crystal & space group & method & result \\
\hline
As2 Au1 Co2 & P4/nmm, tetragonal & ML-r2SCAN & heat of formation 0.00 eV atom⁻¹ \\
Ca3 Mg1 N6 Pa2 & C2/m, monoclinic & ML-HSE06 & predicted band-gap energy 2.62 eV \\